In place of calculations or measurements, all entries below give a machine-learned model's estimate of what the named method would yield. Some random noise has been added.

The relaxed work of separation (cost per unit area of detaching the film, with the impurity on the more favourable face) obtained with ML-r2SCAN+rVV10 for the Ni(111)/PtCoO2(01-12) (delafossite structure) boundary decorated with B impurities at 1.3e15 cm⁻² (remark: this method has passed no lab check, and failed one on pairs that react) is 3.07 J/m2.
Based on ML-r2SCAN+rVV10, the interfacial work of separation for the Ag(111)/rutile-type SnO2(100) stack with 6.6e14 Cl atoms per square centimetre between the layers (remark: this method failed a lab check: a work of adhesion's change between two substrates) is estimated at 0.26 J/m².
The predicted separation energy per unit area (after relaxation, impurity kept on the side that minimizes the energy) for Ir(111) in contact with Na2O(111) (antifluorite structure) across an interface containing Ti at a coverage of 0.11 ML (remark: this method failed a lab check: a work of adhesion's change between two substrates), using ML-r2SCAN+rVV10, is about 1.26 J/m².
What does ML-r2SCAN give for the relaxed interfacial work of separation of an overlayer of Au(111) on Mo-ended Mo2B(001) (CuAl2 structure) with O at a coverage of 0.94 ML at the buried interface (remark: not checked against measurements)? 0.2 J/m².
